Estimates for ideal, clean interfaces

Task: estimate the ML-r2SCAN+rVV10 result for Cmcm ScGe2(010) on Fm-3m ErAs(100).
Answer: separation work 1.48 J m⁻²